Rough figures, taken from calculations and perturbed at random

crystal  symmetry  case  functional  remark  result
zinc-blende GaAs  F-43m  vacancy of Ga next to interstitial Li  approximate HSE06  the atom fills the vacancy; v_Ga can rearrange into a lower defect  pairing energy (> 0 is attractive) for (V_Ga-Li_i)[2-] formed from V_Ga[3-] + Li_i[+] 2.02 eV
diamond cubic Si  Fd-3m  Ge on Si's site next to interstitial Li  approximate HSE06  -  pairing energy (> 0 is attractive) for (Ge_Si-Li_i)[+] formed from Ge_Si[0] + Li_i[+] 0.27 eV
HfO2  Pca21  Ta on Hf's site next to Y on Hf's site  approximate HSE06  -  (+/0) defect level above the top of the valence band 0.45 eV
2H-MoS2  P63/mmc  Cl on S's site next to a vacancy of Mo  approximate HSE06  -  (0/-) defect level above the top of the valence band 0.21 eV
CdTe  F-43m  Cu migration by the vacancy mechanism, zinc-blende, on Cd's site, paired with a vacancy of Cd, charge -3  approximate HSE06  The guest and the vacancy have formal charges of one sign, so they may repel, and be kept together only by the definition  3D migration barrier 0.54 eV
alpha-aluminium oxide  R-3c  Ti_Al–Ge_Al pair  approximate HSE06  some electrons of Ge_Al–Ti_Al(-3) may be the host's own  (3-/4-) defect level below the bottom of the conduction band 0.26 eV
gallium(III) antimonide  -  H_i diffusion, charge state -1  approximate HSE06  -  3D migration barrier 1.38 eV
rhombohedral lithium metatantalate  -  Pt_i diffusion, charge state 0  approximate r²SCAN  -  migration barrier along [2 1 1] 1.19 eV
quartz (silicon(IV) oxide)  P3221  K_i–B_Si pair  approximate HSE06  the host may rearrange around B_Si–K_i(-2); some electrons of B_Si–K_i(-2) may be the host's own; the host may rearrange around K_i(-1)  pairing energy (> 0 is attractive) for Fermi energy at the conduction band edge -1.07 eV
bixbyite scandium(III) oxide  -  V_Sc-mediated Ca_Sc diffusion, charge state -4  approximate HSE06  The guest and the vacancy have formal charges of one sign, so they may repel, and be kept together only by the definition  3D migration barrier 2.14 eV
4H-carborundum  P63mc  C_i–Al_Si pair  approximate HSE06  -  (-/2-) defect level above the top of the valence band 3.27 eV
monoclinic zirconium oxide  -  Si_Zr–Al_Zr pair  approximate HSE06  the host may rearrange around Al_Zr–Si_Zr(+2); the host may rearrange around Al_Zr(+1)  pairing energy (> 0 is attractive) for (Al_Zr-Si_Zr)[2+] formed from Al_Zr[+] + Si_Zr[+] 0.73 eV
carbon  Fd-3m  H_i–Mg_C pair  approximate HSE06  -  (0/-) defect level below the bottom of the conduction band 3.33 eV
gallium mononitride  -  V_Ga–B_Ga pair  approximate HSE06  B_Ga–v_Ga(+2) can rearrange into a lower defect; the host may rearrange around B_Ga–v_Ga(+2); B_Ga–v_Ga can rearrange into a lower defect  (2+/+) defect level above the top of the valence band 0.28 eV
indium gallium zinc oxide  P2/m  V_Ga–Si_Ga pair, ordered alloy  approximate HSE06  the host may rearrange around Si_Ga–v_Ga(+1); Si_Ga–v_Ga can rearrange into a lower defect; the host may rearrange around v_Ga(0); v_Ga can rearrange into a lower defect  pairing energy (> 0 is attractive) for (Si_Ga-V_Ga)[+] formed from Si_Ga[+] + V_Ga[0] 0.79 eV
ordered Hf0.5Zr0.5O2  Pc  Sc_Hf–C_O pair, ordered alloy  approximate HSE06  -  pairing energy (> 0 is attractive) for neutral defects 2.7 eV
β-trisilicon tetranitride  -  V_N–Hf_Si pair  approximate HSE06  -  pairing energy (> 0 is attractive) for (Hf_Si-V_N)[0] formed from Hf_Si[0] + V_N[0] 1.86 eV
indium monophosphide  -  Si_i diffusion, charge state +2  approximate HSE06  -  3D migration barrier 1.07 eV
wolfram  -  V_W-mediated Sn_W diffusion  approximate r²SCAN  -  3D migration barrier 2.74 eV
zinc monoxide  -  H_i–S_O pair  approximate HSE06  -  pairing energy (> 0 is attractive) for (S_O-H_i)[+] formed from S_O[0] + H_i[+] 0.24 eV
tetragonal strontium titanium oxide  -  Sc_Ti–Al_Ti pair  approximate HSE06  sensitive to the host's soft mode; the perfect host can distort, which the reference lacks; the host may rearrange around Al_Ti–Sc_Ti(0)  pairing energy (> 0 is attractive) for (Al_Ti-Sc_Ti)[0] formed from Al_Ti[+] + Sc_Ti[-] 0.73 eV
zircon (ZrSiO4)  -  V_O–Al_Si pair  approximate HSE06  -  (-/2-) defect level above the top of the valence band 6.29 eV
orthorhombic yttrium(III) fluoride  -  Sb_i diffusion, charge state +3  approximate r²SCAN  -  migration barrier along [0 1 0] 1.53 eV
hafnium(IV) silicate  I41/amd  Si_Hf–La_Hf pair  approximate HSE06  -  (2-/3-) defect level above the top of the valence band 5.73 eV
rutile titanium(IV) oxide  -  Ru_i diffusion, charge state +4, unpaired electrons: 2  approximate r²SCAN  r2SCAN's barrier changed by -0.53 eV from the smaller supercell to the larger, so it may not be converged in the cell's size  (0 0 1) in-plane migration barrier 1.3 eV
β-Ga2O3  C2/m  Li on Ga's site next to N on O's site  approximate HSE06  -  pairing energy (> 0 is attractive) for (Li_Ga-N_O)[0] formed from Li_Ga[-] + N_O[+] 1.54 eV
MgO  Fm-3m  vacancy of Mg next to a vacancy of O  approximate HSE06  -  pairing energy (> 0 is attractive) for (V_Mg-V_O)[0] formed from V_Mg[2-] + V_O[2+] 2.41 eV
rhombohedral lanthanum aluminum oxide  -  V_O–V_O pair  approximate HSE06  -  pairing energy (> 0 is attractive) for neutral defects 0.44 eV
fluorite calcium difluoride  -  Na_Ca–Na_Ca pair  approximate HSE06  -  (-/2-) defect level above the top of the valence band 1.59 eV
aluminium arsenide  -  H_i–V_As pair  approximate HSE06  -  (2+/0) defect level above the top of the valence band 1.1 eV
A-lanthanum(III) oxide  -  N_O–Al_La pair  approximate HSE06  -  (4+/2+) defect level above the top of the valence band 2.23 eV
InGaAs2  P-4m2  Ag migration by the interstitial mechanism, ordered zinc-blende, charge +1  approximate r²SCAN  -  3D migration barrier 0.71 eV